Surrogate-model predictions

When tetragonal Nb4N5 (100) on top of bcc tungsten (110) is calculated with ML-r²SCAN+rVV10, the interface separation energy is 3.5 J m⁻².
When CrB-type tantalum monoboride (111) on top of rhombohedral HgIn (11-20) is calculated with ML-r²SCAN+rVV10, the interface separation energy is 2.2 J m⁻².
When hexagonal Sc5Ge3 (10-10) on top of rhombohedral Pd20Te7 (01-12) is calculated with ML-r²SCAN+rVV10, the interface separation energy is 3.4 J m⁻².
When orthorhombic hafnium disilicide (010) on top of silicon carbide (110) (F-43m) is calculated with ML-r²SCAN+rVV10 (remark: this method failed a lab check: work of separation), the interface separation energy is 2.9 J m⁻².
When kagome CoSn (10-10) on top of bcc sodium (111) is calculated with ML-r²SCAN+rVV10, the interface separation energy is 1.3 J m⁻².
We ran ML-r²SCAN+rVV10 on P63mc CdS(0001)A on R-3m Bi2Te2S(0001) and found that its interface separation energy is 0.3 J m⁻².
We ran ML-r²SCAN+rVV10 on Ag(111) on YAlO3(100) (orthorhombic perovskite structure) (remark: this method failed a lab check: a work of adhesion's change between two substrates) and found that its work of interfacial separation per unit area is 0.9 J m⁻².
We ran ML-r²SCAN+rVV10 on bcc tantalum (100) on top of tetragonal calcium molybdate (101) (remark: this method failed a lab check: work of separation) and found that its interface separation energy is 2.3 J m⁻².
When hexagonal holmium (10-10) on top of tetragonal SmSF (001) is calculated with ML-r²SCAN+rVV10 (remark: this method failed a lab check: work of separation), the interface separation energy is 2.2 J m⁻².
We ran ML-r²SCAN+rVV10 on P-6m2 MoC(10-10) on Pm-3m VIr3(111) and found that its interface separation energy is 5.3 J m⁻².
We ran ML-r²SCAN+rVV10 on CsCl-type PrCd (111) on top of CsCl-type PrHg (110) and found that its interface separation energy is 1.9 J m⁻².
We ran ML-r²SCAN+rVV10 on orthorhombic Fe3Al2Si4 (010) on top of tetragonal CdZnTe2 (112) [zincblende (110)] (remark: this method failed a lab check: work of separation) and found that its interface separation energy is 1.3 J m⁻².
When scandium (0001) on top of tungsten dioxide (111) (tugarinovite structure) is calculated with ML-r²SCAN+rVV10 (remark: this method has passed no lab check, and failed one on pairs that react), the work of interfacial separation per unit area is 3.3 J m⁻².
We ran ML-r²SCAN+rVV10 on AuCu3-type TmIn3 (100) on top of monoclinic Co2Al9 (001) and found that its interface separation energy is 2.4 J m⁻².
When fcc palladium (100) on top of bcc sodium (110) is calculated with ML-r²SCAN+rVV10, the interface separation energy is 1.9 J m⁻².
When fcc nickel (111) on top of β-Ag2MoO4 (111) is calculated with ML-r²SCAN+rVV10 (remark: this method failed a lab check: work of separation), the interface separation energy is 1.3 J m⁻².
We ran ML-r²SCAN+rVV10 on cubic V3Sn (111) on top of cubic Co2MnSi (111) and found that its interface separation energy is 5.4 J m⁻².
When tetragonal BaHfN2 (001) on top of tetragonal Cu2CdSiTe4 (001) is calculated with ML-r²SCAN+rVV10, the interface separation energy is 1.1 J m⁻².
When hexagonal Zr3Al3C5 (0001) on top of cubic PmPo (100) is calculated with ML-r²SCAN+rVV10, the interface separation energy is 1.4 J m⁻².
We ran ML-r²SCAN+rVV10 on trigonal beryllium fluoride (10-10) on top of orthorhombic thallium iodide (010) and found that its interface separation energy is 0.4 J m⁻².
We ran ML-r²SCAN+rVV10 on cubic dysprosium dihydride (110) on top of rhombohedral RbSmSe2 (10-14) (remark: this method failed a lab check: work of separation) and found that its interface separation energy is 0.9 J m⁻².
We ran ML-r²SCAN+rVV10 on tetragonal tin dioxide (110) on top of rhombohedral yttrium oxyfluoride (0001) and found that its interface separation energy is 1.1 J m⁻².
When Fm-3m HfN(100) on C2221 Y3TaO7(010) is calculated with ML-r²SCAN+rVV10 (remark: this method failed a lab check: work of separation), the interface separation energy is 1.3 J m⁻².
We ran ML-r²SCAN+rVV10 on monoclinic Sr2Ru3O10 (100) on top of orthorhombic strontium bismuth tantalate (110) (remark: this method failed a lab check: work of separation) and found that its interface separation energy is 1.3 J m⁻².
We ran ML-r²SCAN+rVV10 on trigonal thulium oxysulfide (0001) on top of orthorhombic phosphorus (010) and found that its interface separation energy is 0.5 J m⁻².
When C15 ZrW2 (111) on top of bcc vanadium (110) is calculated with ML-r²SCAN+rVV10, the interface separation energy is 5.7 J m⁻².
We ran ML-r²SCAN+rVV10 on bcc tantalum (110) on top of tetragonal yttrium disilicide (001) and found that its interface separation energy is 4.5 J m⁻².
When rhombohedral CaMgC2O6 (10-11) on top of rhombohedral NaScO2 (0001) is calculated with ML-r²SCAN+rVV10, the interface separation energy is 1.1 J m⁻².
We ran ML-r²SCAN+rVV10 on orthorhombic barium zinc oxysulfide (010) on top of monoclinic Gd3BiO3 (100) and found that its interface separation energy is 1.1 J m⁻².
When scandium (0001) on top of zirconium nitride (110) (rock salt structure) is calculated with ML-r²SCAN+rVV10 (remark: this method has passed no lab check, and failed one on pairs that react), the work of interfacial separation per unit area is 3.7 J m⁻².
When P63/mmc Ti(0001) on P6/mmm YB2(10-10) is calculated with ML-r²SCAN+rVV10, the interface separation energy is 5.7 J m⁻².
We ran ML-r²SCAN+rVV10 on cubic LuPd (110) on top of tetragonal ditantalum silicide (101) and found that its interface separation energy is 3 J m⁻².